# Surrogate-model predictions for real and hypothetical materials (not simulated directly)

Task: estimate the ML-HSE06 result for tetragonal NaBO2 [I-42d, No. 122].
Answer: estimated electronic band gap 8.3 eV

Q: What does ML-r2SCAN+rVV10 give for the monoclinic Sc20As3S2 (31-2) surface [C2/m, No. 12]?
A: The surface energy per unit area is 1.3 J/m2.

Task: estimate the ML-r2SCAN+rVV10 result for ML MoS2 on a PdBi2 electrode.
Answer: unrelaxed work of separation W_sep 0.4 J/m2

Task: estimate the ML-r2SCAN on a learned potential's paths result for vacancy-mediated carbon self-diffusion in monoclinic Si26BC24N [Pm, No. 6] (path: the easiest).
Answer: diffusion barrier 3.8 eV

Q: What does ML-r²SCAN give for the (10-11) surface of SrCa2YAu4 [R-3m]?
A: The surface energy per unit area is 0.8 J/m2.

Q: What does ML-HSE06 give for orthorhombic HgAgBr3 [Cmc21, No. 36]?
A: The estimated electronic band gap is 2.0 eV.

Q: What does ML-r²SCAN give for monoclinic Sc2SeMo3N6 [P2/m, No. 10]?
A: The formation energy from the elements is -1.0 eV/atom.

Q: What does ML-r2SCAN with HSE06's shift give for HfAlLaOxNy glass (Hf:Al:La = 52:24:24, O:N = 75:25) (remark: a learned potential made the glass; this method failed a lab check)?
A: The estimated optical band gap Eg from the Tauc plot is 3.9 eV.

Q: What does ML-r²SCAN give for orthorhombic Cu2La2Si [Cmmm, No. 65]?
A: The ωp is 3.7 eV.

Q: What does an ML model of the study of a defect (r2SCAN+rVV10, against HSE06's band edges) give for antimony-site germanium in orthorhombic Sb4Se3S3 [Pmc21, No. 26] (remark: further charges may be stable)?
A: The defect formation energy at mid-gap under the most favorable growth conditions is 0.4 eV.

Q: What does ML-HSE06 give for oxygen-site fluorine in monoclinic ZnMg5O6 [C2/m, No. 12] (remark: further charges may be stable)?
A: The (+/0) charge transition level above the VBM is 5.4 eV.

Task: estimate the ML model of a dielectric-dependent hybrid + SOC result for the LaAlxSc1−xO3 (x = 0.75)/SrTixGe1−xO3 (x = 0.25) heterojunction, coherently strained to (001)-oriented LaAlO3 (remark: this method failed a lab check).
Answer: valence band lineup (LaAl0.75Sc0.25O3 measured from SrTi0.25Ge0.75O3) 0.0 eV

Task: estimate the ML-r²SCAN result for a La3Te4 contact to GaAs (001).
Answer: specific interface energy γi 0.4 J/m2

Task: estimate the ML-r2SCAN+rVV10 result for CaO (100) on top of Zn3Mo2O9 (10-2) (remark: this method failed a lab check).
Answer: work per unit area to separate the interface into two free surfaces 0.9 J/m2

Task: estimate the ML-r²SCAN result for the (104) surface of Sc13Cd3 [Amm2].
Answer: surface energy per unit area 1.2 J/m2

Task: estimate the ML-r2SCAN+rVV10 result for monoclinic Bi2ScK3SbS8 [Cm, No. 8].
Answer: formation energy from the elements -1.1 eV/atom